ML estimates for known or invented materials:

With ML-HSE06 with spin–orbit coupling, we obtain for the In<sub>0.25</sub>Al<sub>0.75</sub>As<sub>0.6875</sub>Sb<sub>0.3125</sub>/In<sub>0.25</sub>Al<sub>0.75</sub>As heterojunction, (001) orientation, at the in-plane lattice constant of GaSb (remark: this method failed a lab check) an electron barrier from the first layer into the second of -0.11 eV.
With ML-HSE06 with spin–orbit coupling, we obtain for the In<sub>0.8125</sub>Ga<sub>0.1875</sub>As/MgSe heterojunction, (110) orientation, at the in-plane lattice constant of GaAs (remark: this method failed a lab check) an electron barrier from the first layer into the second of 0.87 eV.
With ML-HSE06 with spin–orbit coupling, we obtain for InP/Ge on GaP(001) (remark: this method failed a lab check) an electron barrier from the first layer into the second of 0.19 eV.
Calculations on the In<sub>0.125</sub>Al<sub>0.375</sub>Ga<sub>0.5</sub>N/In<sub>0.125</sub>Ga<sub>0.875</sub>N heterojunction, (0001) orientation, at the in-plane lattice constant of Al<sub>0.3125</sub>Ga<sub>0.6875</sub>N with ML-HSE06 with spin–orbit coupling (remark: this method failed a lab check) yield an electron barrier from the first layer into the second of -0.40 eV.
With ML-HSE06 with spin–orbit coupling, we obtain for the In<sub>0.9375</sub>Al<sub>0.0625</sub>As/In<sub>0.125</sub>Ga<sub>0.875</sub>As<sub>0.125</sub>Sb<sub>0.875</sub> heterojunction, (001) orientation, at the in-plane lattice constant of In<sub>0.125</sub>Al<sub>0.875</sub>Sb (remark: this method failed a lab check) an electron barrier from the first layer into the second of 0.51 eV.
Calculations on In0.25Al0.75As0.4375P0.5625/In0.75Al0.25P on ZnS0.5Se0.5(001) with ML-HSE06 with spin–orbit coupling (remark: this method failed a lab check) yield an electron barrier from the first layer into the second of 0.13 eV.
Calculations on the Al<sub>0.875</sub>Ga<sub>0.125</sub>Sb/In<sub>0.25</sub>Al<sub>0.75</sub>As<sub>0.375</sub>Sb<sub>0.625</sub> heterojunction, (001) orientation, at the in-plane lattice constant of GaSb with ML-HSE06 with spin–orbit coupling (remark: this method failed a lab check) yield an electron barrier from the first layer into the second of -0.15 eV.
Calculations on the In<sub>0.1875</sub>Ga<sub>0.8125</sub>As/Hg<sub>0.375</sub>Mg<sub>0.625</sub>S heterojunction, (001) orientation, at the in-plane lattice constant of GaAs with ML-HSE06 with spin–orbit coupling (remark: this method failed a lab check) yield an electron barrier from the first layer into the second of -0.22 eV.
With ML-HSE06 with spin–orbit coupling, we obtain for the GaSb/In<sub>0.625</sub>Ga<sub>0.375</sub>As heterojunction, (110) orientation, at the in-plane lattice constant of AlAs<sub>0.25</sub>Sb<sub>0.75</sub> (remark: this method failed a lab check) an electron barrier from the first layer into the second of -1.01 eV.
Calculations on the AlP/In<sub>0.125</sub>Al<sub>0.4375</sub>Ga<sub>0.4375</sub>Sb heterojunction, (001) orientation, at the in-plane lattice constant of GaSb with ML-HSE06 with spin–orbit coupling (remark: this method failed a lab check) yield an electron barrier from the first layer into the second of 0.90 eV.
Calculations on the InAs<sub>0.875</sub>Sb<sub>0.125</sub>/In<sub>0.75</sub>Al<sub>0.25</sub>P heterojunction, (001) orientation, at the in-plane lattice constant of AlAs<sub>0.875</sub>Sb<sub>0.125</sub> with ML-HSE06 with spin–orbit coupling (remark: this method failed a lab check) yield an electron barrier from the first layer into the second of 0.82 eV.
Calculations on GaAs0.1875P0.8125/Al0.0625Ga0.9375As0.25P0.75 on GaP(001) with ML-HSE06 with spin–orbit coupling (remark: this method failed a lab check) yield an electron barrier from the first layer into the second of -0.04 eV.
Calculations on Al0.0625Ga0.9375As0.3125P0.6875/Al0.375Ga0.625As0.75P0.25 on Al0.625Ga0.375As(001) with ML-HSE06 with spin–orbit coupling (remark: this method failed a lab check) yield an electron barrier from the first layer into the second of 0.14 eV.
With ML-HSE06 with spin–orbit coupling, we obtain for In0.5625Ga0.4375As0.0625P0.9375/In0.375Al0.5Ga0.125P on InP(110) (remark: this method failed a lab check) an electron barrier from the first layer into the second of 0.30 eV.
With ML-HSE06 with spin–orbit coupling, we obtain for the In<sub>0.1875</sub>Al<sub>0.75</sub>Ga<sub>0.0625</sub>As/GaSb heterojunction, (001) orientation, at the in-plane lattice constant of In<sub>0.25</sub>Ga<sub>0.75</sub>As (remark: this method failed a lab check) an electron barrier from the first layer into the second of 0.03 eV.
Calculations on Al0.125Ga0.875N/In0.125Al0.3125Ga0.5625N on Mg0.1875Zn0.8125O(0001) with ML-HSE06 with spin–orbit coupling (remark: this method failed a lab check) yield an electron barrier from the first layer into the second of -0.11 eV.
With ML-HSE06 with spin–orbit coupling, we obtain for In0.75Al0.25As/Al0.0625Ga0.9375As0.25Sb0.75 on GaAs0.6875Sb0.3125(001) (remark: this method failed a lab check) an electron barrier from the first layer into the second of 0.55 eV.
With ML-HSE06 with spin–orbit coupling, we obtain for the AlAs<sub>0.875</sub>Sb<sub>0.125</sub>/In<sub>0.5</sub>Ga<sub>0.5</sub>As<sub>0.6875</sub>P<sub>0.3125</sub> heterojunction, (110) orientation, at the in-plane lattice constant of Ge (remark: this method failed a lab check) an electron barrier from the first layer into the second of -0.15 eV.
Calculations on the In<sub>0.1875</sub>Ga<sub>0.8125</sub>As<sub>0.5625</sub>P<sub>0.4375</sub>/AlAs heterojunction, (001) orientation, at the in-plane lattice constant of Zn<sub>0.75</sub>Cd<sub>0.25</sub>Se with ML-HSE06 with spin–orbit coupling (remark: this method failed a lab check) yield an electron barrier from the first layer into the second of 0.17 eV.
Calculations on the CdSe/GaAs<sub>0.3125</sub>Sb<sub>0.6875</sub> heterojunction, (001) orientation, at the in-plane lattice constant of CdSe<sub>0.875</sub>Te<sub>0.125</sub> with ML-HSE06 with spin–orbit coupling (remark: this method failed a lab check) yield an electron barrier from the first layer into the second of 0.28 eV.
With ML-HSE06 with spin–orbit coupling, we obtain for the Al<sub>0.875</sub>Ga<sub>0.125</sub>As/InP heterojunction, (110) orientation, at the in-plane lattice constant of GaAs (remark: this method failed a lab check) an electron barrier from the first layer into the second of -0.31 eV.
With ML-HSE06 with spin–orbit coupling, we obtain for the In<sub>0.5625</sub>Al<sub>0.375</sub>Ga<sub>0.0625</sub>As/In<sub>0.8125</sub>Al<sub>0.1875</sub>As heterojunction, (001) orientation, at the in-plane lattice constant of In<sub>0.3125</sub>Al<sub>0.6875</sub>As (remark: this method failed a lab check) an electron barrier from the first layer into the second of -0.27 eV.
With ML-HSE06 with spin–orbit coupling, we obtain for the In<sub>0.125</sub>Ga<sub>0.875</sub>As/In<sub>0.125</sub>Ga<sub>0.875</sub>As<sub>0.25</sub>P<sub>0.75</sub> heterojunction, (001) orientation, at the in-plane lattice constant of GaP (remark: this method failed a lab check) an electron barrier from the first layer into the second of 0.21 eV.
With ML-HSE06 with spin–orbit coupling, we obtain for the In<sub>0.375</sub>Al<sub>0.1875</sub>Ga<sub>0.4375</sub>As/AlAs<sub>0.5</sub>Sb<sub>0.5</sub> heterojunction, (001) orientation, at the in-plane lattice constant of AlAs (remark: this method failed a lab check) an electron barrier from the first layer into the second of 0.20 eV.